Estimates, from a fitted model

# ML-estimated formation enthalpy [eV/atom]; ML-estimated Debye temperature [kelvin]
Ir0.67Se1.96O0.04: -0.39, 259
K0.43Na0.57F: -2.97, 404
YbOI: -2.75, 186
Na0.95Li0.05FeO2 (R-3m): -1.82, 544
AgInF4: -2.20, 261
Mn3Os: -0.07, 399
Ca3Cd3P2As2: -0.90, 301
RbEr2ScGe2O9: -3.03, 427
RbCl3: -1.16, 149
Y3Zn: -0.24, 244
EuCu2Se2: -1.04, 213
Ho3Si2Cl3O7: -3.37, 373
Er2Se4O11: -1.87, 261
InAgMoO4: -1.62, 301
Ca5As3: -1.24, 313
Cs2Mo2S7: -0.89, 154
Li2HfO3: -3.09, 488
Ca0.25Be2.75N1.95: -1.25, 1057
H3SN3: 0.20, 266
Ca2TiO4 (Fd-3m): -3.40, 603
NiH2 (P42/mnm): 0.00, 599
Ba(KO)2: -1.94, 274
AgSi: 0.09, 306
Ba2CrO5: -2.68, 288
ReS2Cl12: -0.48, 150
CrSbRh (F-43m): -0.33, 276
LaRh (Pm-3m): -0.70, 182
ErAlO3: -3.77, 598
Fe1.08Mg0.92AlO4: -2.72, 718
S6Mg7: -1.69, 523
Co2S3: -0.53, 454
CsNO2: -0.99, 155